Output of a DFT surrogate for materials that may not exist:

## InAs1−xPx (x = 0.75)–InxAl1−xP (x = 0.875) heterointerface, pseudomorphic on InSb(001)
ML-HSE06+SOC results
remark: this method failed a lab check
band offset VBM(InAs0.25P0.75) − VBM(In0.875Al0.125P): 0.07 eV